Values estimated by a neural network for known or invented materials

ML-HSE06+SOC run on Hg0.3125Zn0.6875S0.125Se0.875–GaSb0.4375As0.5625 heterointerface, pseudomorphic on Al0.1875Ga0.8125As0.125P0.875(001) (remark: this method failed a lab check) finished: hole barrier from the first layer into the second = -1.16 eV
ML-HSE06+SOC run on Si0.125Ge0.875/Si0.6875Ge0.3125 on Si(001) (remark: this method failed a lab check) finished: hole barrier from the first layer into the second = 0.59 eV
ML-HSE06+SOC run on InP0.9375Sb0.0625/CdS0.875Te0.125 on InP(001) (remark: this method failed a lab check) finished: hole barrier from the first layer into the second = 0.62 eV
ML-HSE06+SOC run on Mg0.375Hg0.625Te–cadmium telluride heterointerface, pseudomorphic on GaSb(001) (remark: this method failed a lab check) finished: hole barrier from the first layer into the second = 0.08 eV
ML-HSE06+SOC run on Cd0.125Zn0.875O/Al0.4375Ga0.5625N on GaN(0001) (remark: this method failed a lab check) finished: hole barrier from the first layer into the second = 0.46 eV
ML-HSE06+SOC run on In0.875Ga0.125As0.4375P0.5625–Zn0.625Mg0.375S0.25Te0.75 heterointerface, pseudomorphic on InP(001) (remark: this method failed a lab check) finished: hole barrier from the first layer into the second = 0.09 eV
ML-HSE06+SOC run on GaSb0.5As0.5–Ga0.625In0.375As heterointerface, pseudomorphic on GaAs(001) (remark: this method failed a lab check) finished: hole barrier from the first layer into the second = 0.48 eV
ML-HSE06+SOC run on aluminum antimonide–In0.625Al0.1875Ga0.1875As0.875Sb0.125 heterointerface, pseudomorphic on AlAs0.375Sb0.625(001) (remark: this method failed a lab check) finished: hole barrier from the first layer into the second = 0.30 eV
ML-HSE06+SOC run on indium phosphide–In0.1875Al0.75Ga0.0625As0.875Sb0.125 heterointerface, pseudomorphic on InP(110) (remark: this method failed a lab check) finished: hole barrier from the first layer into the second = -0.29 eV
ML-HSE06+SOC run on Ga0.8125Al0.1875N–In0.1875Al0.125Ga0.6875N heterointerface, pseudomorphic on In0.125Ga0.875N(0001) (remark: this method failed a lab check) finished: hole barrier from the first layer into the second = -0.13 eV
ML-HSE06+SOC run on In0.375Al0.625As0.4375Sb0.5625/Al0.0625Ga0.9375As0.3125Sb0.6875 on GaSb(001) (remark: this method failed a lab check) finished: hole barrier from the first layer into the second = -0.41 eV
ML-HSE06+SOC run on indium arsenide–Al0.75In0.25Sb heterointerface, pseudomorphic on InAs(110) (remark: this method failed a lab check) finished: hole barrier from the first layer into the second = -0.47 eV
ML-HSE06+SOC run on In0.5Ga0.5As0.9375P0.0625–Ga0.3125Al0.6875P heterointerface, pseudomorphic on Si0.75Ge0.25(001) (remark: this method failed a lab check) finished: hole barrier from the first layer into the second = 1.08 eV
ML-HSE06+SOC run on Cd0.3125Zn0.6875Se–Ge0.25Si0.75 heterointerface, pseudomorphic on In0.3125Ga0.6875P(001) (remark: this method failed a lab check) finished: hole barrier from the first layer into the second = -0.73 eV
ML-HSE06+SOC run on InAs/In0.1875Al0.3125Ga0.5As0.875Sb0.125 on AlAs0.875Sb0.125(001) (remark: this method failed a lab check) finished: hole barrier from the first layer into the second = 0.21 eV
ML-HSE06+SOC run on gallium arsenide–Zn0.625Mg0.375S0.6875Se0.3125 heterointerface, pseudomorphic on Si0.75Ge0.25(001) (remark: this method failed a lab check) finished: hole barrier from the first layer into the second = 1.70 eV